formula, space group, functional, estimated band-gap energy [eV]
Ba₂Np(BSi₃)₂, "C2/m, No. 12", ML-r2SCAN meta-GGA, 0.00